crystal; symmetry; functional; result
La8NiIr5; I-4; ML-r2SCAN; Drude plasma frequency 2.11 eV
MnV2CrIn2Sn2; F-43m; ML-r2SCAN; Drude plasma frequency 2.36 eV
Hf₂Pd₂Si; Cmmm, orthorhombic; ML-r2SCAN; Drude plasma frequency 4.30 eV
TaWMo; C2/m; ML-r2SCAN; Drude plasma frequency 6.54 eV
FLaPSn; I4₁/acd, tetragonal; ML-r2SCAN; Drude plasma frequency 3.61 eV
Ni5Ge3; Cmmm; ML-r2SCAN; Drude plasma frequency 4.33 eV
SrIn2Ga2Pt2; R3m; ML-r2SCAN; Drude plasma frequency 5.41 eV
Fe₂P₂Zr; P3̄m1, trigonal; ML-r2SCAN; Drude plasma frequency 2.63 eV
LaLi4Ge2; R-3m; ML-r2SCAN; Drude plasma frequency 2.97 eV
GeRh₄Zn₃; R3̄m, rhombohedral; ML-r2SCAN; Drude plasma frequency 5.59 eV
Al₆Au₆Ca; P6/mmm, hexagonal; ML-r2SCAN; Drude plasma frequency 4.85 eV
VMo7PdAu3; P42mc; ML-r2SCAN; Drude plasma frequency 3.91 eV
Al₃Ga₂La₂Sr; P6₃/mmc, hexagonal; ML-r2SCAN; Drude plasma frequency 2.61 eV
Co₂Er₃Ge₄; C2/m, monoclinic; ML-r2SCAN; Drude plasma frequency 2.21 eV
NiTi₈Zn₃; P4/mmm, tetragonal; ML-r2SCAN; Drude plasma frequency 3.01 eV
Pt4NbSe; R-3m; ML-r2SCAN; Drude plasma frequency 3.99 eV
Ba₃BiGa; C2/m, monoclinic; ML-r²SCAN+rVV10; Drude plasma frequency 1.19 eV
Mo₅Nb₄Si; P4/mmm, tetragonal; ML-r2SCAN; Drude plasma frequency 5.14 eV
AsGe₂Ir₅; Pbam, orthorhombic; ML-r2SCAN; Drude plasma frequency 2.29 eV
Ba₆Pt₄Rh₃Zn; Immm, orthorhombic; ML-r2SCAN; Drude plasma frequency 2.38 eV
Ru2PdZn9; P4/mmm; ML-r2SCAN; Drude plasma frequency 4.36 eV
P7Pd6; R-3m; ML-r2SCAN; Drude plasma frequency 3.20 eV
InPt₁₂Sn₂; I4/mmm, tetragonal; ML-r2SCAN; Drude plasma frequency 3.35 eV
CaMo4Ge6; I-42m; ML-r2SCAN; Drude plasma frequency 1.47 eV
LaPtSnTe; F4̄3m, cubic; ML-r2SCAN; Drude plasma frequency 4.11 eV
Hf₅N₁₀Y₄; R3̄m, rhombohedral; ML-r2SCAN; Drude plasma frequency 3.20 eV
Au₃GeSr₂; Fmmm, orthorhombic; ML-r2SCAN; Drude plasma frequency 3.80 eV
CoNb₄Si; I422, tetragonal; ML-r2SCAN; Drude plasma frequency 2.51 eV
AuGaV; P4/nmm, tetragonal; ML-r2SCAN; Drude plasma frequency 4.01 eV
Ca8Ni; Fm-3m; an ML model of the bands' velocities (r²SCAN, with PBEsol's spin-orbit correction); r2SCAN plasma frequency 2.92 eV
Pt₅SbSn₈Sr₂Zn₂; I4̄m2, tetragonal; ML-r2SCAN; Drude plasma frequency 3.41 eV
AgZnZr₂; I4/mmm, tetragonal; ML-r2SCAN; Drude plasma frequency 4.17 eV